Within ML-r2SCAN+rVV10, P63/mmc Re(10-10) on F-43m GaAs(110) (remark: this method failed a lab check) is found to have a separation work of 2.74 J/m². Within ML-r2SCAN+rVV10, Hf(0001) [P6_3/mmc] grown on WS2(0001) [P6_3/mmc] (remark: this method failed a lab check) is found to have a separation work of 1.90 J/m².